Estimated by a model fitted to DFT

Formula; Method; Remark; Result
orthorhombic perovskite YScO3(100)/bixbyite Gd2O3(110); surrogate r2SCAN+rVV10; -; ideal work of separation (W_sep) 1.89 J/m^2
cubic Ca(110)/rhombohedral KDyS2(10-14); surrogate r2SCAN+rVV10; this method failed a lab check: work of separation; ideal work of separation (W_sep) 1.05 J/m^2
hexagonal SrCuAs(0001)/cubic Rb2TeCl6(111); surrogate r2SCAN+rVV10; -; ideal work of separation (W_sep) 1.2 J/m^2
AgMg(110)/SrSnO3(001) interface; surrogate r2SCAN+rVV10; this method failed a lab check: a work of adhesion's change between two substrates; separation work 2.02 J/m^2
cubic MnS(100)/orthorhombic Ba2ZnSb2(010); surrogate r2SCAN+rVV10; -; ideal work of separation (W_sep) 0.72 J/m^2
hexagonal Zr5Si3(10-11)/orthorhombic BaCu2S2(001); surrogate r2SCAN+rVV10; this method failed a lab check: work of separation; ideal work of separation (W_sep) 3.28 J/m^2
FeB-type ZrGe(010)/full-Heusler Co2FeAl(111); surrogate r2SCAN+rVV10; -; ideal work of separation (W_sep) 3.98 J/m^2
CsCl-type TiRe(100)/orthorhombic Ag3PS4(100); surrogate r2SCAN+rVV10; this method failed a lab check: work of separation; ideal work of separation (W_sep) 3.34 J/m^2
tetragonal Cu2CdGeSe4(001)/cubic PtP2(100); surrogate r2SCAN+rVV10; -; ideal work of separation (W_sep) 0.86 J/m^2
I-4 Ti3Ge(101) on C2/c Ta6S(001); surrogate r2SCAN+rVV10; -; ideal work of separation (W_sep) 4.68 J/m^2
body-centered cubic V(100)/cubic SrTiO3(100); surrogate r2SCAN+rVV10; this method failed a lab check: work of separation; ideal work of separation (W_sep) 2.84 J/m^2
cubic ZrN(100)/cubic MgAg(110); surrogate r2SCAN+rVV10; -; ideal work of separation (W_sep) 1.63 J/m^2
monoclinic HfTe3(001)/orthorhombic CsCuO(010); surrogate r2SCAN+rVV10; this method failed a lab check: work of separation; ideal work of separation (W_sep) 0.43 J/m^2
rhombohedral PdCoO2(0001)/trigonal BaMg2P2(0001); surrogate r2SCAN+rVV10; this method failed a lab check: work of separation; ideal work of separation (W_sep) 2.94 J/m^2
Pm-3m ScPt3(100) on C2/m Sr2Ru3O10(10-1); surrogate r2SCAN+rVV10; -; ideal work of separation (W_sep) 3.72 J/m^2
Pm-3m NbIr3(110) on Fm-3m Li2Te(111); surrogate r2SCAN+rVV10; this method failed a lab check: work of separation; ideal work of separation (W_sep) 2.07 J/m^2
B1 MgO(100)/NaCl-type TmN(100); surrogate r2SCAN+rVV10; -; ideal work of separation (W_sep) 0.64 J/m^2
Pm-3m SmRh(100) on R-3m KHoS2(10-14); surrogate r2SCAN+rVV10; this method failed a lab check: work of separation; ideal work of separation (W_sep) 1.61 J/m^2
cubic YSe(100)/orthorhombic CoAsS(100); surrogate r2SCAN+rVV10; this method failed a lab check: work of separation; ideal work of separation (W_sep) 2.06 J/m^2
Fd-3m Ge(100) on P4/nmm BaHfN2(001); surrogate r2SCAN+rVV10; -; ideal work of separation (W_sep) 2.08 J/m^2
hexagonal TaB2(10-11)/tetragonal Ni3P(100); surrogate r2SCAN+rVV10; -; ideal work of separation (W_sep) 3.28 J/m^2
cubic LaH2(111)/monoclinic Ir4Si5(001); surrogate r2SCAN+rVV10; -; ideal work of separation (W_sep) 2.49 J/m^2
hexagonal Pr(0001)/monoclinic Ba2ZnO3(001); surrogate r2SCAN+rVV10; this method failed a lab check: work of separation; ideal work of separation (W_sep) 1.17 J/m^2
P6/mmm La10Si8O3(10-10) on P63/mmc Nb2GaC(0001); surrogate r2SCAN+rVV10; -; ideal work of separation (W_sep) 3 J/m^2